Rough figures, taken from calculations and perturbed at random

We ran approximate HSE06 on F at a site normally held by O paired with a single Li atom replacing Mg at nearest-neighbour distance in rock-salt MgO and found that its reaction energy gain for F_O(+1) + Li_Mg(-1) → F_O–Li_Mg(0) is 0.71 eV. When La_int^+3 in HfO2 (P21/c) (monoclinic) is calculated with approximate HSE06 (remark: In r2SCAN a form with the displaced host atom further from the guest, or the host further rearranged, lies up to 0.1 eV below the lowest compact form), the long-range migration barrier (along [1 1 0]) is 2.07 eV. When Hf on Zr's site next to a vacancy of O in monoclinic ZrO2 is calculated with approximate HSE06, the charge-neutral pair binding energy is 0.08 eV. We ran approximate HSE06 on the first-neighbour pair formed by a single C atom replacing Si and Zr at a site normally held by Si in α-quartz SiO2 (P3221) and found that its binding energy (positive if they attract) (C_Si(0) + Zr_Si(0) → C_Si–Zr_Si(0)) is 0.49 eV. When Mg on the Ga sublattice paired with the Cu-on-Ga substitution at nearest-neighbour distance in zinc-blende GaAs is calculated with approximate HSE06, the binding energy for Cu_Ga(-1) + Mg_Ga(-1) → Cu_Ga–Mg_Ga(-2) is -0.07 eV. When a nearest-neighbor pair of O in place of one C atom and Ge in place of one C atom in diamond is calculated with approximate HSE06, the energy released by the reaction Ge_C(0) + O_C(+1) → Ge_C–O_C(+1) is 1.86 eV. When Ga on the Al sublattice as a nearest neighbour of a vacant Al site in corundum (Al2O3) is calculated with approximate HSE06 (remark: Ga_Al–v_Al can rearrange into a lower defect; v_Al can rearrange into a lower defect), the association energy for Ga_Al(0) + v_Al(-2) → Ga_Al–v_Al(-2) is 0.36 eV. We ran approximate HSE06 on a vacancy on the oxygen site paired with the silicon vacancy in HfSiO4 (I41/amd) (remark: the host may rearrange around v_O–v_Si(-4); v_O–v_Si(-4) may not be converged; v_O–v_Si can rearrange into a lower defect; v_Si(-4) may not be converged; v_Si can rearrange into a lower defect) and found that its complex binding energy, v_O(0) + v_Si(-4) → v_O–v_Si(-4) is -0.18 eV.